A fitted model's guesses.

crystal; symmetry; case; theory; remark; result
Yb3Ta2C5; R-3m; -; ML-DFT-r2SCAN; -; magnetic moment per atom 0.000 μ_B/atom
C₁₂H₈N₂O₄S₂; C2/c; -; ML-r2SCAN+rVV10 shifted to the HSE06 gap; -; predicted blueshift of the absorption onset from the bandgap 0.061 eV
AlAgSeS; P4̄m2; native aluminum interstitial (Alᵢ); ML-r2SCAN with HSE06 band edges; further charges may be stable; E_CBM - E(+1/0) 0.24 eV
SrMnF4; I41/a; -; ML-r2SCAN+U shifted to the HSE06 gap; -; birefringence (λ = 589 nm) 0.0031
La₅Gd₃V₂W₁₂O₃₆; P1; -; ML-r2SCAN+U; -; predicted dE_g/d ln V 0.78 eV
Sc₂RuSi₂; C2/m; -; ML-DFT-r2SCAN; -; vib. free energy (100 K) 42.4 meV per atom
Cd5SeS4; I-4; -; ML-r2SCAN with spin–orbit coupling; -; VB spin-splitting coefficient α 0.0586 eV Å
Rb₂CO₃; P2₁/c; -; ML-DFT-r2SCAN; -; ZPE 77 meV per atom
Gd₄Zr₃BeB₂O₁₆; Cc; -; ML-DFT-r2SCAN; -; mh* (∥ c) 4.3 m₀
CaHfF₆; R3̄; -; ML-DFT-r2SCAN; -; energy separation between the two lowest conduction bands 0.33 eV
TbAuRu; Cmcm; -; ML-DFT-r2SCAN; -; ε″ (interband, 5 eV) 7.84
K₃AuAl₄; Pmmn; -; ML-DFT-r2SCAN; -; mass density 2.84 g/cm^3
InGaP₂(100) [P4̄m2] [zincblende (110)] on a Li₃NbO₄(110) [I4̄3m] substrate; -; -; ML-r2SCAN+rVV10 with HSE06 band edges; -; conduction band offset (film relative to the substrate) -0.77 eV
Ba₆P₃N; R3̄; at 300 K; ML-r2SCAN+rVV10; -; median mean free path (MFP) of heat-conducting phonons 30.8 nm
CaRb₈Zn₁₅Al₈O₃₂; I4̄; -; ML-r2SCANh; -; predicted electronic band gap Eg with SOC included 3.68 eV
Cu₃PSe₄(110) [Pmn2₁]/ZnS(110) [F4̄3m]; -; -; ML-r2SCAN+rVV10; -; shortest distance across the interface 2.30 Å